## Sc4CuGaO (Cmcm)
ML-r2SCAN results
predicted band gap Eg: 0.00 eV